Predictions of a model fitted to DFT for real and hypothetical materials:

* NaCr$_{2}$AmO$_{8}$ [C2, No. 5]: ML-r²SCAN F$_{vib}$(100 K) 67.3 meV/atom
* Rb$_{3}$Ac$_{2}$PuS$_{6}$ [C2/m, No. 12]: ML-r2SCAN+rVV10 shifted to the HSE06 gap E$_{onset}$ (direct absorption, α = 10/μm) 4.73 eV